MoLa2O5 (P312) by ML-r2SCAN+U -> DOS-weighted average phonon frequency ωav 300 1/cm
GeBrCl (P4/nmm) by ML-r2SCAN -> DOS-weighted average phonon frequency ωav 116 1/cm
CoAsO4F (C2/c) by ML-r2SCAN+U -> DOS-weighted average phonon frequency ωav 381 1/cm
AgSrF3 (Pnma) by ML-r2SCAN -> DOS-weighted average phonon frequency ωav 178 1/cm